Surrogate-model predictions

When Ca on Si's site next to S on O's site in alpha-quartz SiO2 (P3221) is calculated with ML-estimated hybrid DFT (HSE06) (remark: shallow levels aren't counted), the (0/-) charge transition level above the VBM is 3.86 eV.
When Si-site As complexed with C-site Bi (As_Si–Bi_C) in 3C-SiC is calculated with ML-predicted hybrid DFT (HSE06) (remark: shallow levels aren't counted), the (2+/+) charge transition level above the VBM is 1.42 eV.